Crystal	Symmetry	System	Method	Remark	Result
BaNbSbO6	P-31c	-	ML-r2SCAN shifted to the HSE06 gap	-	α at 589 nm (direct transitions only) 0.0 per μm
Ba3(AlO3)2	R-3c	-	ML-r2SCAN shifted to the HSE06 gap	-	real part of the refractive index at 589 nm with the electric field perpendicular to c 1.80
KAgAlF6	C2	-	ML-r²SCAN	-	total magnetic moment per atom 0.085 μ_B/atom
Pt2Mn3Ga	P4/mmm	-	ML-r²SCAN	-	normalized volume derivative of the magnetic moment, (V/M)(dM/dV) 0.52
Sr2SiTe2S2	P21/m	(10-1) face, from the bulk band edges	ML-HSE	-	conduction band minimum below the vacuum level 2.62 eV
RbLi2Ga2(LaO3)3	P2/c	-	ML-r²SCAN	-	zero-point energy 57.4 meV per atom
Nb7Fe2Ni19Ru7	P4/mmm	-	ML-r²SCAN	-	ε_2 at 3 eV excluding the intraband (Drude) term 25.0
Cs3MoAs2Se2O4F27	P21/m	-	ML-r²SCAN	-	energy of the next same-spin conduction band above the lowest conduction band 0.00 eV
cubic C(100)/BaSnO3(110) interface, lattice match 3	-	-	ML-r2SCAN+rVV10	-	interface dipole barrier 1.29 eV
KSrMoF6	P-31c	-	ML-r2SCAN+U	-	energy of the lowest non-ferromagnetic order relative to the ferromagnetic state 0 meV per magnetic atom
lanthanum nickel dicarbide	Amm2	-	ML-r²SCAN	-	longitudinal elastic wave velocity (v_l) 6.17 km/s
LiMnYSe3	P-6	-	ML-r2SCAN+U	-	largest magnetic moment from the spin density integrated over an atomic sphere 4.25 μ_B
Au2ZrGa	P4/mmm	-	ML-r²SCAN	-	density 12.7 g/cm^3
MgVO2	I41/amd	-	ML-r2SCANh	-	μ_0M 0.001 T
BaCaMgSbP	Cmc21	-	ML-r2SCAN+rVV10	-	mean sound velocity v_m 2.88 km/s
TiAl(101)/Ta-terminated Ta2AlC(0001) stack	-	-	ML-r2SCAN+rVV10	this method failed a lab check	wetting angle 0 °